Estimates for ideal, clean interfaces

compound  method  remark  work of separation [J m-2]
TbAs(100) [Fm$\bar{3}$m] on a BiSe$_{2}$(100) [C2/m] substrate  surrogate r2SCAN+rVV10  this method failed a lab check: work of separation  0.9